Surrogate-model predictions

crystal & space group & case & functional & binding energy E_b (Ba_Hf′ + Cr_i••• ⇌ (Ba_Hf–Cr_i)••, positive means attraction) [eV] \\
\hline
monoclinic HfO2 & P21/c & Ba on Hf's site next to interstitial Cr & surrogate hybrid DFT (HSE06) & 2.09 \\